Rough figures, taken from calculations and perturbed at random.

The Schottky barrier height for electrons obtained with approximate r2SCAN with HSE06 band edges for LaSi on Si(001), with segregated Se (remark: this method failed its lab check) is about 0.68 eV.
For the pair binding energy (neutral defects, positive means attraction) of Zn on In's site next to a vacancy of P in zinc-blende InP (F-43m), approximate DFT-HSE06 yields 1.69 eV.
In the case of a Ga substitutional on Mg in rock-salt MgO, the metastable acceptor ionization energy (0/-) from approximate DFT-HSE06 is about 5.49 eV.
Entry for a Li substitutional on Zn neighboring a Sn substitutional on Ga in InGaZnO₄ (indium gallium zinc oxide) (#10, ordered alloy structure): approximate PBE0 pair binding energy ((Li_Zn–Sn_Ga)⁰ from Li_Zn⁻ + Sn_Ga⁺, positive means attraction) = about 0.46 eV.
The short answer is that the approximate DFT-r2SCAN pair binding energy ((S_O–S_O)²⁺ from S_O⁰ + S_O²⁺, positive means attraction) for a S substitutional on O neighboring a S substitutional on O in m-HfO₂ (remark: a level of S_O–S_O may be missing) is about 1.4 eV.
Checked the approximate DFT-r2SCAN migration energy (Em) parallel to [0 0 1] for Si migration by the interstitial mechanism in GeO2 (P3121, α-quartz, charge +4) (remark: The lowest form's or the saddle's largest moves, in the smaller cell and then in HSE06, add up to over 0.8 Å, so HSE06's value is less sure) and got 1.3 eV.
Question: For MnSe(100) (Fm3̄m) covered by LaAlO₃(011̄2) (R3̄c), what is the valence band step from MnSe to LaAlO₃ in approximate r2SCAN+rVV10 with HSE06 band edges? Answer: about -2.59 eV.
